* Al5Ba3Cl5O10Sr2 in C2/m: ML-r2SCAN ε_elec from r2SCAN 2.84